Machine-learning estimates, not calculations

## bixbyite Y2O3, interstitial B, q = +1
surrogate HSE06 results
migration enthalpy: 1.52 eV

## Hf0.5Zr0.5O2 in hafnia's polar orthorhombic form, with Hf and Zr in alternate (001) planes, interstitial Hf next to interstitial O
ML-predicted HSE06 results
binding energy of the pair in charge state -4: 0.28 eV

## h-BN (P63/mmc), complex of a sodium interstitial and an oxygen interstitial
estimated HSE06 results
remark: shallow levels aren't counted
+1/-1 ionization level above the VBM: 2.21 eV

## monoclinic HfO2 (P21/c), B on Hf's site next to La on Hf's site
ML-HSE06 results
reaction energy gain for B_Hf(0) + La_Hf(-1) → B_Hf–La_Hf(-1): 1.27 eV

## GaP (F-43m), La_Ga–V_Ga pair [-3], zinc-blende
ML-r2SCAN results
migration barrier: 2.47 eV

## diamond, 1NN complex of Na at an interstitial site with Al on the C sublattice
ML-estimated HSE06 results
remark: shallow levels aren't counted
+1/0 level relative to the VBM: 0.4 eV

## α-quartz SiO2, complex of Al in place of one Si atom and Br on the O site
surrogate HSE06 results
binding energy of the pair in charge state +2: 1.13 eV

## 4H-SiC, Fe_i defect in the first coordination shell of Pd substituting for C
surrogate HSE06 results
binding energy (Fermi level at mid-gap): 1.22 eV

## sinoite (Si2N2O), Zr_Si-Co_i complex
surrogate HSE06 results
remark: shallow levels aren't counted
0/-1 charge-state transition energy above the VBM: 4.67 eV

## wurtzite AlN, complex of substitutional arsenic on the nitrogen sublattice and a nitrogen vacancy
ML-estimated HSE06 results
fixed-charge binding energy for As_N(+1) + v_N(+2) → As_N–v_N(+3): 0.44 eV

## 2H-WS2, nearest-neighbor pair of Ta replacing a W atom and an Al_W substitution
surrogate HSE06 results
association energy for Al_W(-1) + Ta_W(-1) → Al_W–Ta_W(-2): -0.56 eV

## silicon, extra, interstitial Be atom beside a Sn_Si substitution
estimated HSE06 results
remark: shallow levels aren't counted
transition level below conduction band (+2/0): 0.67 eV

## θ-Al2O3 (C2/m), Na at a site normally held by Al directly beside N at a site normally held by O
ML-estimated HSE06 results
association energy for N_O(+2) + Na_Al(+1) → N_O–Na_Al(+3): 4.32 eV

## β-Ga2O3, Mo on Ga's site next to interstitial O
ML-HSE06 results
remark: shallow levels aren't counted
ε(+2/+1) − E_V: 1.36 eV

## tetragonal SrTiO3 (I4/mcm), nearest-neighbor pair of Y substituting for Ti and Cd at a Sr site
surrogate HSE06 results
defect-pair binding energy for Cd_Sr(0) + Y_Ti(-1) → Cd_Sr–Y_Ti(-1): 0.06 eV

## In2O3 (Ia-3), Mo_int with charge +1, bixbyite
surrogate r2SCAN results
migration barrier: 1.39 eV

## Ge-I, P_Ge-S_Ge complex
ML-estimated HSE06 results
remark: shallow levels aren't counted
ε(+1/-1) above the valence band maximum: 0.74 eV

## cubic Sc2O3 (Ia-3), P on O's site next to interstitial vanadium (V, which isn't a vacancy)
ML-predicted HSE06 results
remark: shallow levels aren't counted
Ec − ε(-/2-): 0.21 eV

## C54 TiSi2, Si-site C with an adjacent Si vacancy
ML-r2SCAN results
long-range migration barrier: 0.95 eV

## monoclinic ZrO2 (P21/c), In_Zr-Nb_Zr complex
estimated HSE06 results
binding energy for all-neutral constituents: 3.5 eV

## zinc-blende InP (F-43m), interstitial Mn atom next to Be at a site normally held by In
surrogate HSE06 results
remark: shallow levels aren't counted
location of ε(+1/0) above the valence band edge: 0.85 eV

## beta-Si3N4, C on Si's site next to Mn on Si's site
estimated HSE06 results
remark: shallow levels aren't counted
-3/-4 level below the conduction band minimum: 0.77 eV

## wurtzite GaN, substitutional Zr on the Ga site in the first coordination shell of Ag on the Ga sublattice
estimated HSE06 results
binding energy (positive if they attract) (Ag_Ga(0) + Zr_Ga(+1) → Ag_Ga–Zr_Ga(+1)): 0.2 eV

## rutile SnO2 (P42/mnm), Mo on Sn's site next to interstitial Mn
estimated HSE06 results
binding energy of the pair in charge state 0: 0.7 eV

## InGaZnO4 (P2/m), nearest-neighbor pair of a Ga_Zn substitution and As substituting for In, an ordered alloy
surrogate HSE06 results
remark: shallow levels aren't counted
ε(+3/+1) − E_V: 2.17 eV

## In0.5Ga0.5As, with In and Ga in alternate (001) planes (the real alloy is mostly random), F on As's site next to Zr on Ga's site
surrogate HSE06 results
binding energy, neutral complex from neutral partners: 0.79 eV